MgIrY (Pnma) was studied in ML-r2SCAN, where its ħω_p (intraband, unscreened) equals 3.65 eV.
Within ML-r2SCAN, Zn₂Sr₆Ba (C2/m) is found to have a ħω_p (intraband, unscreened) of 2.37 eV.